ML-r²SCAN+rVV10 gives Bi8P3NS4 (space group R-3m, No. 166) a predicted energy band gap of 0.0 eV.